Estimated by a model fitted to DFT

{"formula": "Ti3Ge(110) (I-4) with a Li(111) (Im-3m) overlayer", "xc": "ML-r2SCAN+rVV10", "work of separation [J/m²]": 1.7}
{"formula": "P63/mmc Ti2InN(10-10) on Pnnm Pd2B(010)", "xc": "ML-r2SCAN+rVV10", "work of separation [J/m²]": 2.1}
{"formula": "BeTe(100) (F-43m) with a TiSe2(0001) (P-3m1) overlayer", "xc": "ML-r2SCAN+rVV10", "remark": "this method failed a lab check: work of separation", "work of separation [J/m²]": 0.4}
{"formula": "CrO2(101) (P42/mnm) with a FePd(001) (P4/mmm) overlayer", "xc": "ML-r2SCAN+rVV10", "work of separation [J/m²]": 3.4}
{"formula": "Fm-3m ThN(100) on P63/mmc AlTi4N3(0001)", "xc": "ML-r2SCAN+rVV10", "work of separation [J/m²]": 2.5}
{"formula": "TiN(001) coating on AlN(10−10) (wurtzite type)", "xc": "ML-r2SCAN+rVV10", "remark": "this method failed its lab check", "work of separation [J/m²]": 1.6}
{"formula": "CuAu3(100) (Pm-3m) with a Nb2B3(010) (Cmcm) overlayer", "xc": "ML-r2SCAN+rVV10", "work of separation [J/m²]": 3.6}
{"formula": "PbClF(001) (P4/nmm) with a PbBr2(001) (Pnma) overlayer", "xc": "ML-r2SCAN+rVV10", "work of separation [J/m²]": 0.3}